Predictions of a model fitted to DFT for known or invented materials (not calculations).

Task: estimate the ML-DD-RSH-CAM result for substitutional Si on the Ga site in lead gallium oxide Pb3Ga2O6 (#139) (remark: further charges may be stable).
Answer: (+1/0) charge transition level above the VBM 2.73 eV

Task: estimate the ML-DD-RSH-CAM result for substitutional vanadium on the Dy site in lanthanum dysprosium oxide LaDy7O12 (#15) (remark: further charges may be stable; 4f levels left out).
Answer: (+1/0) charge transition level above the VBM 3.06 eV

Task: estimate the ML-HSE06 result for substitutional vanadium on the Nb site in NbOF3 (niobium oxide trifluoride) (#63) (remark: further charges may be stable).
Answer: (+1/0) charge transition level above the VBM 1.17 eV

Q: What does ML-r²SCAN+rVV10 with HSE06 band edges give for substitutional Sr on the Ag site in Ag3SbSe2S2 (#5) (remark: further charges may be stable)?
A: The (+1/0) charge transition level above the VBM is 1.05 eV.

Task: estimate the ML-r²SCAN with HSE06 band edges result for a Sn interstitial in ordered Sn0.25Ge0.25Si0.5 (#122) (remark: further charges may be stable).
Answer: (+1/0) charge transition level above the VBM 0.58 eV

Task: estimate the ML-HSE06 result for substitutional Ni on the Cu site in CuBSe2 (#122) (remark: further charges may be stable).
Answer: (+1/0) charge transition level above the VBM 0.36 eV

Q: What does ML-r²SCAN with HSE06 band edges give for Cs on Se's site in Cs4TeSe (P4/mmm) (remark: further charges may be stable)?
A: The (+1/0) charge transition level above the VBM is 2.19 eV.

Q: What does ML-HSE06 give for substitutional Al on the Zn site in ZnBeSi2N4 (#82) (remark: further charges may be stable)?
A: The (+1/0) charge transition level above the VBM is 4.75 eV.

Q: What does ML-HSE06 give for substitutional Tm on the Ni site in calcium nickel oxide Ca3NiO4 (#65) (remark: further charges may be stable; 4f levels left out)?
A: The (+1/0) charge transition level above the VBM is 4.14 eV.

Q: What does ML-r²SCAN with HSE06 band edges give for substitutional Cl on the O site in K3IO5 (#63) (remark: further charges may be stable)?
A: The (+1/0) charge transition level above the VBM is 1.73 eV.

Task: estimate the ML-r²SCAN+rVV10 with HSE06 band edges result for F on S's site in HfS3 (P21/m) (remark: further charges may be stable).
Answer: (+1/0) charge transition level above the VBM 1.86 eV

Q: What does ML-DD-RSH-CAM give for substitutional F on the S site in AgMgPS4 (#33) (remark: further charges may be stable)?
A: The (+1/0) charge transition level above the VBM is 1.73 eV.

Q: What does ML-DD-RSH-CAM give for N vacancy in FeAlSeN (Pmc21) (remark: further charges may be stable)?
A: The (+1/0) charge transition level above the VBM is 1.61 eV.

Q: What does ML-HSE06 give for H in an interstitial position in B3AsO6 (#5) (remark: further charges may be stable)?
A: The (+1/0) charge transition level above the VBM is 3.70 eV.

Task: estimate the ML-DD-RSH-CAM result for substitutional Sn on the Mn site in MnGe3Te4 (#160) (remark: further charges may be stable).
Answer: (+1/0) charge transition level above the VBM 0.24 eV

Q: What does ML-DD-RSH-CAM give for H in an interstitial position in strontium vanadium nitride Sr2VN3 (#15) (remark: further charges may be stable)?
A: The (+1/0) charge transition level above the VBM is 2.09 eV.

Q: What does ML-r²SCAN with HSE06 band edges give for a Cr interstitial in CrGe9N14 (#7) (remark: further charges may be stable)?
A: The (+1/0) charge transition level above the VBM is 2.39 eV.

Task: estimate the ML-r²SCAN with HSE06 band edges result for Fe on Zn's site in ZnSiN2 (Pna21) (remark: further charges may be stable).
Answer: (+1/0) charge transition level above the VBM 2.09 eV

Task: estimate the ML-HSE06 result for an Al-on-Ba antisite defect in barium aluminum phosphide Ba3Al2P4 (#15) (remark: further charges may be stable).
Answer: (+1/0) charge transition level above the VBM 1.22 eV

Task: estimate the ML-HSE06 result for substitutional Sb on the Ge site in Ge3N4 (trigermanium tetranitride) (#176) (remark: further charges may be stable).
Answer: (+1/0) charge transition level above the VBM 3.08 eV

Q: What does ML-HSE06 give for Br on Se's site in MgZn3Se4 (I-42m) (remark: further charges may be stable)?
A: The (+1/0) charge transition level above the VBM is 2.68 eV.

Q: What does ML-HSE06 give for substitutional As on the Se site in Zr2N2Se (#194) (remark: further charges may be stable)?
A: The (+1/0) charge transition level above the VBM is 0.08 eV.

Q: What does ML-DD-RSH-CAM give for Ir on Al's site in InAlTe3 (Cc) (remark: further charges may be stable)?
A: The (+1/0) charge transition level above the VBM is 0.30 eV.

Task: estimate the ML-HSE06 result for substitutional Si on the Al site in gold aluminum telluride AuAlTe2 (#72) (remark: further charges may be stable).
Answer: (+1/0) charge transition level above the VBM 1.30 eV